Compound  Functional  Remark  Ideal work of separation (W_sep) [J/m2]
Pd(111) on Hf-ended HfB2(0001) (aluminium diboride structure)  ML-r2SCAN+rVV10  this method failed a lab check  5.66
molybdenum(110) on an indium oxide (01−12) (corundum type) substrate  ML-r2SCAN+rVV10  this method failed a lab check  2.88
molybdenum(110) on a rhenium diboride-type rhenium diboride (11−20) substrate  ML-r2SCAN+rVV10  this method failed a lab check  5.67
nickel(001) on a C40-type niobium disilicide (0001) substrate  ML-r2SCAN+rVV10  this method failed a lab check  4.97